Estimates, from a fitted model

# ML-estimated average atomic volume [Å³]; ML-estimated heat conductivity [W/(cm K)]
Sn2GaSbS5 is 25, 0.0099
Te4H3O2N2I is 20, 0.0116
K3AgIr2O9 is 15.1, 0.0244
SrFeSeF is 18.6, 0.0252
Nd6P2S11 is 22, 0.0120
SrTaSi is 24, 0.083
Rb3La2Br6Cl3 is 35, 0.0063
Mn3P4H12Cl2O16 is 10.8, 0.0148